# Output of a DFT surrogate for known or invented materials (not first-principles results)

bilayer PtS | ML-r2SCAN+rVV10 (remark: this method failed a lab check) | W$_{sep}$: 0.544 J/m^2
bilayer CdPb2O2Cl2 | ML-r2SCAN+rVV10 (remark: this method failed a lab check) | W$_{sep}$: 0.358 J/m^2
bilayer CoTeSe | ML-r2SCAN+rVV10 (remark: this method failed a lab check) | W$_{sep}$: 0.725 J/m^2
bilayer BiRhSe$_4$ | ML-r2SCAN+rVV10 (remark: this method failed a lab check) | W$_{sep}$: 0.418 J/m^2
bilayer NiAsS$_3$ | ML-r2SCAN+rVV10 (remark: this method failed a lab check) | W$_{sep}$: 0.296 J/m^2
bilayer GeTe | ML-r2SCAN+rVV10 (remark: this method failed a lab check) | W$_{sep}$: 0.343 J/m^2
bilayer Ti$_2$PTe$_2$ | ML-r2SCAN+rVV10 (remark: this method failed a lab check) | W$_{sep}$: 0.371 J/m^2
bilayer CoTe$_2$ | ML-r2SCAN+rVV10 (remark: this method failed a lab check) | W$_{sep}$: 0.786 J/m^2
bilayer Cu$_2$PdO$_4$ | ML-r2SCAN+rVV10 (remark: this method failed a lab check) | W$_{sep}$: 0.466 J/m^2
bilayer LuBiTe$_3$ | ML-r2SCAN+rVV10 (remark: this method failed a lab check) | W$_{sep}$: 0.283 J/m^2
bilayer Nb$_2$CuSe$_4$ | ML-r2SCAN+rVV10 (remark: this method failed a lab check) | W$_{sep}$: 0.402 J/m^2
bilayer Zr2GeAsTe2 | ML-r2SCAN+rVV10 (remark: this method failed a lab check) | W$_{sep}$: 0.412 J/m^2